Surrogate-model predictions

| crystal | functional | remark | work of separation W_sep [J/m²] |
|---|---|---|---|
| tetragonal Nb3Si2(111) on top of hexagonal Cr2AlC(0001) | ML-r2SCAN+rVV10 | - | 4.7 |
| P6/mmm ScB2(10-11) on P63/mmc WS2(0001) | ML-r2SCAN+rVV10 | this method failed a lab check: work of separation | 0.7 |
| cubic ZrIr3(100) on top of tetragonal Cu2CdGeTe4(001) | ML-r2SCAN+rVV10 | this method failed a lab check: work of separation | 2.8 |
| cubic LaCd(100) on top of orthorhombic TiSi(110) | ML-r2SCAN+rVV10 | - | 2.5 |
| Fm-3m Rh(100) on Fm-3m PrN(100) | ML-r2SCAN+rVV10 | this method failed a lab check: work of separation | 3 |
| V(110) on a SnO(001) substrate | ML-r2SCAN+rVV10 | this method failed a lab check: a work of adhesion's change between two substrates | 1.6 |
| TiN(001) on a Pb-terminated PbTiO3(100) substrate | ML-r2SCAN+rVV10 | this method failed a lab check: a work of adhesion's change between two substrates | 0.7 |
| Fm-3m NbN(100) on Pbca HfO2(001) | ML-r2SCAN+rVV10 | this method failed a lab check: work of separation | 1.8 |
| cubic Al(110) on top of cubic Ti3AlN(100) | ML-r2SCAN+rVV10 | - | 2.2 |
| rhombohedral As(0001) on top of hexagonal LiO(10-10) | ML-r2SCAN+rVV10 | this method failed a lab check: work of separation | 0.3 |
| Na(110) on Ga-ended Ti2GaC(0001) (211 MAX structure) | ML-r2SCAN+rVV10 | this method has passed no lab check, and failed one on pairs that react | 1.3 |
| rhombohedral Ni3Se2(11-20) on top of orthorhombic Zr2Se(110) | ML-r2SCAN+rVV10 | - | 3.5 |
| tetragonal HfH2(112) on top of orthorhombic NiSi(011) | ML-r2SCAN+rVV10 | - | 3.2 |
| cubic NbN(100) on top of rhombohedral KPrTe2(10-14) | ML-r2SCAN+rVV10 | this method failed a lab check: work of separation | 0.9 |
| tetragonal CdSnP2(100) on top of orthorhombic CaNb2O4(100) | ML-r2SCAN+rVV10 | - | 1.2 |
| cubic V3Sn(110) on top of hexagonal Zr(0001) | ML-r2SCAN+rVV10 | - | 4.2 |
| cubic TaC(100) on top of cubic Co2MnGa(110) | ML-r2SCAN+rVV10 | - | 2.9 |
| cubic SrMg(100) on top of hexagonal NbB2(10-11) | ML-r2SCAN+rVV10 | - | 2.1 |
| cubic Au(110) on top of hexagonal BaAgSb(10-10) | ML-r2SCAN+rVV10 | this method failed a lab check: work of separation | 1.6 |
| tetragonal CuGaS2(110) on top of orthorhombic YAlO3(001) | ML-r2SCAN+rVV10 | - | 1.5 |
| P4/mmm PdHg(111) on I-42d CuInTe2(110) | ML-r2SCAN+rVV10 | this method failed a lab check: work of separation | 1.4 |
| cubic HoAs(100) on top of tetragonal PbTiO3(100) | ML-r2SCAN+rVV10 | this method failed a lab check: work of separation | 2 |
| cubic HfRu(110) on top of cubic LaRh2(100) | ML-r2SCAN+rVV10 | - | 3.7 |
| orthorhombic ZrSi2(001) on top of cubic ThN(111) | ML-r2SCAN+rVV10 | - | 2.7 |